Calculated results with some random noise added

Task: estimate the approximate HSE result for a pair made of an Al-for-Ga substitution and a Ca-for-Ga substitution in wurtzite GaN.
Answer: binding energy for Al(Ga)^{0} + Ca(Ga)^{-} -> (Al(Ga)–Ca(Ga))^{-} (> 0 is attractive) 0.3 eV

Q: What does approximate HSE give for a pair made of a La-for-Hf substitution and Cu in an interstitial position in m-HfO2?
A: The ε(0/+) − Ev is 3.05 eV.

Task: estimate the approximate HSE result for a pair made of a vanadium-for-Si substitution and interstitial C in 4H-SiC.
Answer: binding energy for vanadium(Si)^{+} + C(i)^{2+} -> (vanadium(Si)–C(i))^{3+} (> 0 is attractive) 0.57 eV

Task: estimate the approximate HSE result for a pair made of a Zr-for-Al substitution and H in an interstitial position in alpha-Al2O3 (No. 167).
Answer: binding energy for Fermi level at the conduction band minimum (> 0 is attractive) 0.8 eV

Task: estimate the approximate HSE result for a pair made of substitutional Al and substitutional Al in C (No. 227).
Answer: ε(0/+) − Ev 0.8 eV

Task: estimate the approximate HSE result for a pair made of a La-for-Zr substitution and an O monovacancy in m-ZrO2.
Answer: binding energy for La(Zr)^{0} + V(O)^{2+} -> (La(Zr)–V(O))^{2+} (> 0 is attractive) 0.49 eV

Q: What does approximate HSE give for a pair made of a B-for-Si substitution and Li in an interstitial position in alpha-quartz SiO2 (No. 154)?
A: The binding energy for Fermi level at the valence band maximum (> 0 is attractive) is -0.02 eV.

Q: What does approximate r²SCAN give for interstitial Ti (Ti(i)) diffusion in ordered crystalline InGaZnO4 (No. 10) (net charge +4) (remark: In r2SCAN a form with the displaced host atom further from the guest, or the host further rearranged, lies up to 0.9 eV below the lowest compact form)?
A: The migration barrier Em in the [0 1 0] direction is 1.57 eV.

Q: What does approximate r²SCAN give for interstitial Ta (Ta(i)) diffusion in diamond-cubic Si (No. 227) (net charge 0, unpaired electrons: 1) (remark: If the spin changes on the way, to 3 unpaired electrons, the barrier in r2SCAN could be as low as 2.43 eV; If the spin changes on the way, to 3 unpaired electrons, the barrier in HSE06 could be as low as 2.36 eV)?
A: The migration barrier for 3D diffusion is 2.32 eV.

Q: What does approximate HSE give for a pair made of a Zn-for-Al substitution and a Zn-for-Al substitution in wurtzite AlN (No. 186)?
A: The binding energy for Fermi level at the valence band maximum (> 0 is attractive) is 0.12 eV.

Q: What does approximate HSE give for Al on Hf's site next to Ta on Hf's site in HfZrO4 (Pc) (an ordered alloy) (remark: the host may rearrange around Al_Hf–Ta_Hf(+2); the host may rearrange around Al_Hf(+1))?
A: The binding energy for Fermi level at the host's own trapped hole's level (> 0 is attractive) is 0.45 eV.

Task: estimate the approximate HSE result for Mg on Ti's site next to Sc on Ti's site in tetragonal SrTiO3 (I4/mcm) (remark: sensitive to the host's soft mode; the perfect host can distort, which the reference lacks; Mg_Ti–Sc_Ti(0) has rearranged away from the named sites; the host may rearrange around Mg_Ti–Sc_Ti(0); Mg_Ti–Sc_Ti(-1) has rearranged away from the named sites; the host may rearrange around Mg_Ti–Sc_Ti(-1)).
Answer: ε(-/0) − Ev 0.58 eV

Task: estimate the approximate HSE result for F on O's site next to interstitial H in alpha-SnO (P4/nmm).
Answer: binding energy for Fermi level in the middle of the gap (> 0 is attractive) -0.1 eV

Task: estimate the approximate HSE result for a pair made of a Mg-for-B substitution and an O-for-N substitution in h-BN (No. 194).
Answer: binding energy for Fermi level in the middle of the gap (> 0 is attractive) 3.51 eV

Q: What does approximate r²SCAN give for interstitial Pt (Pt(i)) diffusion in zinc-blende GaAs (No. 216) (net charge 0)?
A: The migration barrier for 3D diffusion is 0.34 eV.

Task: estimate the approximate HSE result for a pair made of a N-for-O substitution and a Si-for-Sc substitution in cubic Sc2O3.
Answer: binding energy for N(O)^{-} + Si(Sc)^{+} -> (N(O)–Si(Sc))^{0} (> 0 is attractive) 1.06 eV